crystal & symmetry & functional & birefringence at long wavelengths \\
\hline
Hg$_2$Cd$_2$BeSe$_5$ & No. 174 & ML-r2SCAN+rVV10 shifted to the HSE06 gap & 0.076 \\